Surrogate-model predictions

Rh(001) on SrMoO4(112) (scheelite structure) / ML-estimated r²SCAN+rVV10 (remark: this method failed a lab check: a work of adhesion's change between two substrates) / work of separation 1.03 J/m²